## InBiS3 [R3m], Sn at the In position (Sn_In), under the most favorable growth conditions for the defect
ML-r2SCAN+rVV10 with HSE06 band edges results
remark: further charges may be stable
defect formation energy at mid-gap: 0.01 eV

## InAgS2 [I-42d], P at the S position (P_S), under the most favorable growth conditions for the defect
ML-r2SCAN+rVV10 with HSE06 band edges results
remark: further charges may be stable
defect formation energy at mid-gap: 1.35 eV

## GaMgIO6 [Pm], vacant Ga site (Va_Ga), under the most favorable growth conditions for the defect
ML-r2SCAN with HSE06 band edges results
remark: further charges may be stable
defect formation energy at mid-gap: 5.55 eV

## Rb3AuGe4 [Pmmn], Ga on Ge's site, in the growth that favours it most
ML-r2SCAN with HSE06 band edges results
remark: further charges may be stable
defect formation energy at mid-gap: 0.50 eV

## Pb2ZrTiO6 [P4mm], Ag on Pb's site, in the growth that favours it most
ML-r2SCAN with HSE06 band edges results
remark: further charges may be stable
defect formation energy at mid-gap: 0.49 eV

## Y2TeS2 [Immm], Li interstitial (Li_i)
an ML model of the study of a defect (r2SCAN+rVV10, against HSE06's band edges) results
remark: further charges may be stable
ΔEf of the defect at midgap under optimal growth conditions for its formation: -0.62 eV

## Bi12SnO20 [I23], Zr on Bi's site, in the growth that favours it most
ML-r2SCAN with HSE06 band edges results
remark: further charges may be stable
defect formation energy at mid-gap: 0.83 eV

## ZnEr2S4 [Pnma], Cl at the S position (Cl_S)
an ML model of the study of a defect (r2SCAN, against HSE06's band edges) results
remark: further charges may be stable
ΔEf of the defect at midgap under optimal growth conditions for its formation: -0.03 eV

## CdMgSe2 [P-4m2], In at the Cd position (In_Cd)
an ML model of the study of a defect (r2SCAN+rVV10, against HSE06's band edges, with one trapped carrier's self-interaction removed) results
remark: further charges may be stable
ΔEf of the defect at midgap under optimal growth conditions for its formation: -0.33 eV

## LaInO2Te [I4mm], interstitial H
an ML model of the study of a defect (r2SCAN, against HSE06's band edges) results
remark: further charges may be stable
ΔEf of the defect at midgap under optimal growth conditions for its formation: 1.20 eV

## Si12Te6Se3SO2 [Pmn21], antisite S on the Si sublattice (S_Si), under the most favorable growth conditions for the defect
ML-r2SCAN with HSE06 band edges results
remark: further charges may be stable
defect formation energy at mid-gap: 1.72 eV

## ZnBi2PbLi8O12 [Pmm2], vacant Pb site (Va_Pb), under the most favorable growth conditions for the defect
ML-r2SCAN with HSE06 band edges results
remark: further charges may be stable
defect formation energy at mid-gap: 4.94 eV

## LaKSe2 [R-3m], interstitial K (K_i), under the most favorable growth conditions for the defect
ML-r2SCAN+rVV10 with HSE06 band edges results
remark: further charges may be stable
defect formation energy at mid-gap: 0.39 eV

## V4KS8 [P-43n], vacant S site (Va_S), under the most favorable growth conditions for the defect
ML-r2SCAN+rVV10 with HSE06 band edges results
remark: further charges may be stable
defect formation energy at mid-gap: 1.10 eV

## CdHgTe2 [R3m], vacant Cd site (Va_Cd), under the most favorable growth conditions for the defect
ML-r2SCAN with HSE06 band edges results
remark: further charges may be stable
defect formation energy at mid-gap: 1.08 eV

## Nb4Tl2O11 [R-3c], N at the O position (N_O)
an ML model of the study of a defect (r2SCAN, against HSE06's band edges, with one trapped carrier's self-interaction removed) results
remark: further charges may be stable
ΔEf of the defect at midgap under optimal growth conditions for its formation: 2.53 eV

## HgMgTe2 [P-4m2], vacant Mg site (Va_Mg), under the most favorable growth conditions for the defect
ML-r2SCAN+rVV10 with HSE06 band edges results
remark: further charges may be stable
defect formation energy at mid-gap: 1.28 eV

## ZnMgTe2 [P3m1], vacant Mg site (Va_Mg), under the most favorable growth conditions for the defect
ML-r2SCAN+rVV10 with HSE06 band edges results
remark: further charges may be stable
defect formation energy at mid-gap: 0.98 eV

## SiSe2 [P21/c], vacant Si site (Va_Si), under the most favorable growth conditions for the defect
ML-r2SCAN+rVV10 with HSE06 band edges results
remark: further charges may be stable
defect formation energy at mid-gap: 1.62 eV

## Sb2S3 [C2/m], N at the S position (N_S), under the most favorable growth conditions for the defect
ML-r2SCAN+rVV10 with HSE06 band edges results
remark: further charges may be stable
defect formation energy at mid-gap: 2.22 eV

## In2Te5 [C2/m], vacant Te site (Va_Te), under the most favorable growth conditions for the defect
ML-r2SCAN+rVV10 with HSE06 band edges results
remark: further charges may be stable
defect formation energy at mid-gap: 0.83 eV

## SnMgAsP [I212121], C at the P position (C_P), under the most favorable growth conditions for the defect
ML-r2SCAN+rVV10 with HSE06 band edges results
remark: further charges may be stable
defect formation energy at mid-gap: 2.74 eV

## Li2YPS5 [Fm-3m], N on S's site, in the growth that favours it most
ML-r2SCAN with HSE06 band edges results
remark: further charges may be stable
defect formation energy at mid-gap: 2.25 eV

## SnCa5Te6 [P-3m1], Br interstitial (Br_i)
an ML model of the study of a defect (r2SCAN, against HSE06's band edges) results
remark: further charges may be stable
ΔEf of the defect at midgap under optimal growth conditions for its formation: 2.25 eV